Estimated by a model fitted to DFT

[ML-estimated r2SCAN+rVV10] P6₃/mmc GaS(0001) on Cmc2₁ Ag₂GeS₃(100): work of interfacial separation = 0.2 J m-2
[ML-estimated r2SCAN+rVV10] P2₁/c As₂Se₃(010) on Fm3̄m Xe(110): work of interfacial separation = 0.2 J m-2